compound	symmetry	system	method	result
CsFe(NH2)F3	P212121	(210) surface	ML-r²SCAN	γ_surf 0.25 J m-2
C₂₂H₂₄O₈	#2	-	ML-r²SCAN+rVV10	hole effective mass m_h* 8.0 m0